Output of a DFT surrogate (not calculations)

compound	space group	theory	ideal solar conversion efficiency of a 0.5 micron thick PV cell without phonon-assisted absorption [%]
Li6Ti2O7	P-1	ML-r2SCAN shifted to the HSE06 gap	0
Ti₂MnTl₂Se₆	C2/m	ML-r2SCAN+rVV10 shifted to the HSE06 gap	20
Sr₃As₄S₉	Cmme	ML-r2SCAN shifted to the HSE06 gap + spin-orbit coupling	18
C₂₀H₁₈F₈Br₂N₄O₂	P1̄	ML-r2SCAN+rVV10 shifted to the HSE06 gap	0
TlCl₅	Cm	ML-r2SCAN+rVV10 shifted to the HSE06 gap	1
C₆H₆PN₅	C222₁	ML-r2SCAN+rVV10 shifted to the HSE06 gap	0
C₁₄H₁₆MnP₂O₆	P2₁/c	ML-r2SCAN+rVV10 shifted to the HSE06 gap	0
Na₃BN₂	P4₂	ML-r2SCAN shifted to the HSE06 gap	1
La5MgW3O16	P-1	ML-r2SCAN shifted to the HSE06 gap	18
In₂MgTeS₃	P1	ML-r2SCAN+rVV10 shifted to the HSE06 gap	12
Hg₃Rb₂Si₂S₈	C2	ML-r2SCAN+rVV10 shifted to the HSE06 gap	2
Cs₂SI₄Cl₂	I4/mmm	ML-r2SCAN+rVV10 shifted to the HSE06 gap	16
Na3Nd3W2O12	Ia-3d	ML-r2SCAN shifted to the HSE06 gap	0
Ni₄Pr₆Li₃B₃O₂₃	P1̄	ML-r2SCAN shifted to the HSE06 gap	14
EuBa₃S₄	Pmm2	ML-r2SCAN+rVV10 shifted to the HSE06 gap	25
C₁₄H₁₆S₂O₄	Pc	ML-r2SCAN+rVV10 shifted to the HSE06 gap	0
EuAl₂O₇B₂	R32	ML-r2SCAN shifted to the HSE06 gap	1
OsNd₂NaO₆	P2₁/c	ML-r2SCAN shifted to the HSE06 gap	5
PuCuBaS₃	Cmcm	ML-r2SCAN+rVV10 shifted to the HSE06 gap	23
AgCs₂Cl₇	I4/mmm	ML-r2SCAN+rVV10 shifted to the HSE06 gap	28
Na₂PSe₂Te	C2/m	ML-r2SCAN+rVV10 shifted to the HSE06 gap	11
RbGdSeS	R3m	ML-r2SCAN+rVV10 shifted to the HSE06 gap	2
SrN₂I₂	C2/m	ML-r2SCAN+rVV10 shifted to the HSE06 gap	0
Ta₂RbFrCl₄F₈	P1̄	ML-r2SCAN shifted to the HSE06 gap	0
MgCa₅Te₆	C2/m	ML-r2SCAN shifted to the HSE06 gap + spin-orbit coupling	3
InPb₂Br₆	R3̄	ML-r2SCAN+U+rVV10 shifted to the HSE06 gap	6
PaSc₂Tl₂Te₆	C2/m	ML-r2SCAN+rVV10 shifted to the HSE06 gap	24
La₄Ac₆Li₅Na₅O₂₀	R3	ML-r2SCAN shifted to the HSE06 gap	0
SnZn₂SiAs₄	I4̄	ML-r2SCAN shifted to the HSE06 gap	29
Co₄K₇F₁₅	P2₁/c	ML-r2SCAN+U shifted to the HSE06 gap	0
N₂H₈PbCl₆	Fm3̄m	ML-r2SCAN+rVV10 shifted to the HSE06 gap	1
Li4Cr4PdPt3O16	P3m1	ML-r2SCAN shifted to the HSE06 gap	14